Rough figures, taken from calculations and perturbed at random

We ran approximate HSE06 on Al on Zr's site next to W on Hf's site in HfZrO4 [Pc] (an ordered alloy) and found that its depth of the 0/-1 level below the CBM is 2.02 eV.

We ran approximate HSE06 on O interstitial in the 0 charge state in GaN [P63mc] (wurtzite) and found that its rate-limiting migration barrier (within the (0 0 1) plane) is 1.86 eV.

We ran approximate HSE06 on the N_O-N_O complex in ferroelectric orthorhombic HfO2 and found that its binding energy (positive if they attract) (Fermi level at mid-gap) is -0.33 eV.

We ran approximate HSE06 on the Si_Ga-Si_Ga complex in β-Ga2O3 and found that its binding energy of the neutral pair is -0.35 eV.

We ran approximate HSE06 on F on O's site in theta-Al2O3 and found that its transition level above valence band (+1/-1) is 6.38 eV.

When the As_Si-S_O pair in α-quartz SiO2 is calculated with approximate HSE06, the 0/-1 ionization level above the VBM is 4.29 eV.

We ran approximate HSE06 on the 1NN complex of a single Zn atom replacing Sn with F at a site normally held by O in rutile SnO2 and found that its thermodynamic charge transition level (0/-1) from the valence band is 0.92 eV.

We ran approximate HSE06 on the Bi_Ge-S_Ge complex in germanium and found that its transition level below conduction band (+1/-1) is 0.27 eV.

When migration of interstitial sulfur in InP [F-43m] (zinc-blende, charge 0) is calculated with approximate r2SCAN, the migration barrier (in all three dimensions) is 0.96 eV.

When the Ge_Si-V_Si pair in NiSi (orthorhombic) is calculated with approximate r2SCAN, the long-range migration barrier (along [0 1 0]) is 1.69 eV.

We ran approximate r2SCAN on Ti-site Nb with an adjacent Ti vacancy in TiSi2 [Fddd] (C54) and found that its migration barrier (in all three dimensions) is 4.94 eV.

When a Si_Y substitution beside Ge replacing an Y atom in cubic Y2O3 [Ia-3] is calculated with approximate HSE06, the 0/-2 ionization level above the VBM is 4.62 eV.

We ran approximate HSE06 on the Cl_S-V_W pair in bulk 2H-WS2 and found that its binding energy for E_F pinned at mid-gap is 2.68 eV.

When a missing gallium atom beside substitutional zinc on the gallium sublattice in zinc-blende GaP is calculated with approximate HSE06 (remark: Zn_Ga–v_Ga can rearrange into a lower defect), the ε(-3/-4) referenced to the valence band edge is 1.94 eV.

When the Y_Zr-F_i complex in monoclinic ZrO2 [P21/c] is calculated with approximate HSE06 (remark: Y_Zr–F_i can rearrange into a lower defect; F_i can rearrange into a lower defect), the binding energy when E_F lies at the conduction band's bottom is 0.31 eV.

We ran approximate r2SCAN on interstitial Fe atoms, q = +2 in CdTe (zinc-blende, unpaired electrons: 4) (remark: The search reached its limit of time before it had tried every likely hop, so a lower path is likelier than usual) and found that its migration barrier (in all three dimensions) is 0.74 eV.